Neural-network predictions for known or invented materials.

GaFe3TiHf (space group R3m), (10-14)-oriented surface
functional: ML-r²SCAN
work function: 3.85 eV

MgPO3F (space group P2_1/c)
functional: ML-HSE06
predicted band gap: 7.63 eV

SrAg2HgF6 (space group P21/c)
functional: ML-r²SCAN
hole mass: 7.9 m_e

Zn3BeTe4 (space group P6_3/mcm)
functional: ML-r²SCAN+rVV10
shear modulus: 25.9 GPa

amorphous Ge0.17Sb0.2Se0.63
functional: ML-HSE06
remark: a learned potential made the glass
predicted gap without tail states: 2.20 eV

AgYSr12Ba4Te15S3 (space group P-1)
functional: ML-r²SCAN
static dielectric constant: 13.0

InCuHf4C2 (space group P-6m2)
functional: ML-r²SCAN
plasma frequency: 3.68 eV

Sc4Pd2CuAu (space group Pm)
functional: ML-r²SCAN
shear modulus: 31.5 GPa

tetragonal PdSe(001)/tetragonal MgF2(100) stack
functional: ML-r²SCAN+rVV10
remark: this method failed a lab check
work of separation: 0.30 J/m²

MnCr3P6O24 (space group P1)
functional: ML-HSE06
predicted band gap: 0.54 eV

Zr3ScN5 (space group Cccm), for T = 300 K
functional: ML-r²SCAN
isotopically pure lattice thermal conductivity: 11.2 W/(m K)

amorphous silicon aluminum scandium oxynitride (Al/(Si+Al+Sc) = 0.36, Sc/(Si+Al+Sc) = 0.14, N/(N+O) = 0.2)
functional: an ML model of a learned potential
density: 2.80 g/cm³

AuMnRh2 (space group Fm-3m), pair of Au_Mn and Mn_Au antisite defects, charge: 0
functional: ML-r²SCAN
energy to exchange two nearby atoms: 0.11 eV

Ti3C2Ru (space group Immm), neutral Ru vacancy, Ru-rich
functional: ML-r²SCAN
formation energy: 1.92 eV

Mg4Co (space group Im-3m), (110)-oriented surface
functional: ML-r²SCAN
adsorption energy of F by r2SCAN: -2.33 eV

Sc2Mg (space group C2/m)
functional: ML-r²SCAN
shear modulus: 26.9 GPa

W2AlAgO8 (space group C2/c)
functional: ML-r²SCAN
hole mass: 6.9 m_e

PtFe5 (space group P-3m1), (10-12)-oriented surface
functional: ML-r²SCAN
work function: 4.61 eV

Na3YIn2S6 (space group C2/m)
functional: ML-DD-r²SCANH with spin-orbit coupling
predicted band gap: 3.47 eV

BiScO3 (space group R-3c), Pd atom occupying a Sc lattice site
functional: ML-HSE06
remark: further charges may be stable
transition level above valence band (0/-1): 1.50 eV

ordered GaAs0.5P0.5 (space group I-42d), (110)-oriented surface
functional: ML-r²SCAN+rVV10
ionization energy: 5.37 eV

AlCa2 (space group I4/mmm)
functional: ML-r²SCAN
phonon-limited resistivity at 300 K: 22.4 μΩ cm

BiAg2AsS4 (space group Imma), (001)-oriented surface
functional: ML-r²SCAN
ionization energy: 4.73 eV

SnS monolayer supported on NiAl(110)
functional: ML-r²SCAN+rVV10 with HSE06 band edges
remark: this method failed a lab check
electron barrier: 0.99 eV

Cr3Mg2DyS8 (space group I4_1/amd)
functional: ML-r²SCAN
remark: 4f levels left out
predicted band gap: 1.55 eV

WIr on ZnO(000-1)
functional: ML-r²SCAN with HSE06 band edges
remark: this method failed a lab check
electron barrier: 0.17 eV

amorphous silicon titanium oxynitride (Ti/(Si+Ti) = 0.14, N/(N+O) = 0.3)
functional: ML-r²SCAN
remark: a learned potential made the glass
formation energy: -2.29 eV/atom

Ni2PaLaB8 (space group Pmc2_1)
functional: ML-r²SCAN
predicted band gap: 0.00 eV

film of Ni2In on α-Ga2O3(0001)
functional: ML-r²SCAN
interface energy: 0.82 J/m²

Hf3Ir2Pt (space group Cmmm)
functional: ML-r²SCAN
formation energy: -0.99 eV/atom

InP/In0.3125Al0.6875As interface (substrate: GaSb(001))
functional: ML-HSE06 + SOC
remark: this method failed a lab check
hole barrier from the first layer into the second: -0.15 eV

amorphous Ti0.44Si0.4Al0.16O1.92
functional: ML-r²SCAN+rVV10
remark: a learned potential made the glass
Young's modulus: 85 GPa